Properties predicted by machine learning for possibly hypothetical materials

[ML-r2SCAN] Ga₂P₄O₁₃ (C222₁): estimated VBM–CBM gap = 5.8 eV
[ML-r2SCAN+U+rVV10] CsNaFe₂I₈ (cesium sodium iron iodide) (P2₁/c): estimated VBM–CBM gap = 1.6 eV
[ML-r2SCAN] Y6Al2O (P-3m1): estimated VBM–CBM gap = 0.0 eV
[ML-r2SCAN] RbNaGeF₆ (P3̄1c): estimated VBM–CBM gap = 7.1 eV